Estimated by a model fitted to DFT

Task: estimate the ML-predicted HSE06 result for substitutional Te on the N sublattice next to Ti on the Al site in wurtzite AlN in P63mc (remark: shallow levels aren't counted).
Answer: ε(+2/+1) referenced to the valence band edge 2.77 eV

Task: estimate the ML-HSE06 result for C on S's site next to Li on Zn's site in sphalerite (ZnS) (remark: shallow levels aren't counted).
Answer: ε(-1/-2) referenced to the valence band edge 1.79 eV

Task: estimate the surrogate HSE06 result for the Be_i-N_i pair in zinc-blende SiGe in F-43m (an ordered alloy) (remark: shallow levels aren't counted).
Answer: ε(+1/-1) above the valence band maximum 0.83 eV

Q: What does ML-HSE06 give for the Ba-on-Ga substitution with one Cd atom in place of a host Ga atom as its nearest neighbour in wurtzite GaN (remark: shallow levels aren't counted)?
A: The 0/-1 ionization level above the VBM is 0.99 eV.

Q: What does surrogate HSE06 give for B on N's site next to interstitial Cl in h-BN in P63/mmc (remark: shallow levels aren't counted)?
A: The transition level above valence band (0/-1) is 3.65 eV.

Q: What does ML-estimated HSE06 give for Fe at an interstitial site adjacent to N substituting for O in zincite (ZnO) (remark: shallow levels aren't counted)?
A: The ε(+1/0) referenced to the valence band edge is 2.05 eV.

Q: What does ML-estimated HSE06 give for the 1NN complex of Ca at a site normally held by Si with Sn occupying one Si site in alpha-quartz SiO2 (remark: shallow levels aren't counted)?
A: The thermodynamic +1/0 level above the valence band is 0.91 eV.

Task: estimate the estimated HSE06 result for calcium in place of one silicon atom paired with rhenium on the silicon site in β-Si3N4 (remark: shallow levels aren't counted).
Answer: +2/+1 charge-state transition energy above the VBM 0.38 eV

Q: What does ML-HSE06 give for one Zr atom in place of a host In atom immediately neighbouring the W_Zn substitutional defect in crystalline InGaZnO4, with Ga and Zn ordered in rows (remark: shallow levels aren't counted)?
A: The transition level above valence band (+2/+1) is 2.94 eV.

Q: What does ML-predicted HSE06 give for the nearest-neighbour pair of the Mo-on-Ga substitution and a single Ga vacancy in cubic GaAs (remark: shallow levels aren't counted)?
A: The location of ε(+1/0) above the valence band edge is 0.01 eV.

Q: What does surrogate HSE06 give for a complex of iron in place of one hafnium atom and substitutional strontium on the hafnium sublattice in monoclinic HfO2 in P21/c (remark: shallow levels aren't counted)?
A: The +1/0 charge-state transition energy above the VBM is 0.51 eV.

Q: What does surrogate HSE06 give for P on O's site next to interstitial vanadium (V, which isn't a vacancy) in β-Ga2O3 in C2/m (remark: shallow levels aren't counted)?
A: The transition level above valence band (+6/+4) is 1.15 eV.

Task: estimate the estimated HSE06 result for a nearest-neighbor pair of Ti at a Zr site and a Fe atom occupying a Zr site in monoclinic ZrO2 (remark: shallow levels aren't counted).
Answer: location of ε(+3/+2) above the valence band edge 0.11 eV

Task: estimate the surrogate HSE06 result for a complex of a single N interstitial and B substituting for C at nearest-neighbour separation in 3C-SiC in F-43m (remark: shallow levels aren't counted).
Answer: ε(+1/0) above the valence band maximum 1.28 eV

Q: What does ML-predicted HSE06 give for Fe substituting for Ti next to Fe on the Ti site in tetragonal SrTiO3 (remark: shallow levels aren't counted)?
A: The thermodynamic charge transition level (-2/-3) from the valence band is 3.25 eV.

Q: What does ML-predicted HSE06 give for Cl substituting for F adjacent to one Al atom in place of a host Ca atom in cubic CaF2 (remark: shallow levels aren't counted)?
A: The transition level above valence band (+2/+1) is 1.26 eV.

Task: estimate the ML-HSE06 result for As on Zr's site next to Li on Hf's site in HfZrO4 in Pc (an ordered alloy) (remark: shallow levels aren't counted).
Answer: transition level above valence band (0/-2) 1.51 eV

Task: estimate the surrogate HSE06 result for the C_O-Cd_Zr pair in zircon, ZrSiO4 (remark: shallow levels aren't counted).
Answer: location of ε(-2/-3) above the valence band edge 4.49 eV

Q: What does ML-predicted HSE06 give for Si at an O site beside La replacing an Al atom in α-Al2O3 (remark: shallow levels aren't counted)?
A: The ε(0/-1) referenced to the valence band edge is 4.63 eV.

Q: What does surrogate HSE06 give for the 1NN complex of N on the O sublattice with substitutional Li on the Mg site in rock-salt MgO (remark: shallow levels aren't counted)?
A: The ε(-1/-2) above the valence band maximum is 3.29 eV.

Task: estimate the ML-estimated HSE06 result for a nearest-neighbor pair of P substituting for Be and Cu replacing a Be atom in wurtzite BeO (remark: shallow levels aren't counted).
Answer: ε(0/-2) above the valence band maximum 7.06 eV

Q: What does ML-predicted HSE06 give for a complex of calcium substituting for aluminum and an extra, interstitial iron atom in zinc-blende AlAs (remark: shallow levels aren't counted)?
A: The (+1/0) level measured from the valence band maximum is 0.5 eV.

Task: estimate the estimated HSE06 result for a complex of I at a C site and a Si_C substitution in C in Fd-3m (remark: shallow levels aren't counted).
Answer: ε(+2/+1) above the valence band maximum 2.12 eV

Task: estimate the ML-predicted HSE06 result for Cd on Y's site next to Fe on Y's site in cubic Y2O3 (remark: shallow levels aren't counted).
Answer: E(+3/+2) − E_VBM 0.07 eV